Estimates, from a fitted model

# ML-estimated band gap [eV]; ML-estimated formation enthalpy [eV/atom]; ML-estimated static dielectric constant; ML-estimated shear modulus [gigapascals]
Cu4In6S11: 1.58 -0.63 13 23.9
Ho1.9Gd0.1HfTe5: 0.33 -1.35 25 28.8
HgSc2Te2.5Se1.5: 0.60 -1.16 19 18.2
Ga0.73Sb1.27Se0.03: 0.64 -0.19 23 27.1
ZnMn4Sr2GeAs6: 0.77 -0.64 17 31.5
SnAg3Tl6I11: 2.15 -0.53 20 7.7
Al2SnNa2S6: 2.87 -1.17 8 11.8
Co2MgS4: 1.01 -0.77 12 39.7
C3.6B0.4H19Cs19Hg7Br4Se19: 2.37 -0.70 9 6.8
Cs1.8Rb0.2TeI6 (Fm-3m): 1.48 -0.87 9 6.2
Ba0.03Ge0.97S: 1.65 -0.40 20 21.2
Ca2Al0.8Ga0.2NbO6: 4.16 -3.29 25 98
Mg0.94Ca0.06Sc2S4: 2.95 -2.04 13 27.8
K3Sm0.97Gd0.03As2S8: 2.24 -1.07 10 9.5
Al0.64In0.091B0.039Ga0.23N: 4.36 -1.23 10 113
CsPSe2: 2.05 -0.71 9 6.7
Ag3TaS4: 2.61 -0.54 5.4 10.2
K3GdAl0.02As1.98S8: 2.27 -1.06 10 9.7
GaLaAg2Se4: 1.49 -0.96 14 18.5
In2NdK3O6: 3.85 -2.22 13 45.6
FeCl1.94Br0.06: 3.78 -1.18 5.7 13.5
CsGdTe3O8: 3.45 -1.85 16 21.2
TlBiTe1.6S0.4 (R-3m): 0.17 -0.28 130 18.7
YbZnO3: 3.34 -2.69 18 59